Machine-learning estimates, not calculations

## rutile SnO2, Sb_Sn-N_i pair
ML-HSE06 results
binding energy for E_F pinned at the conduction band's bottom: 0.65 eV